ML estimates for materials that may not exist.

When Ra(OH)₂ (P2₁/c) is calculated with ML-r²SCAN + SOC, the conduction-band spin splitting is 0 meV.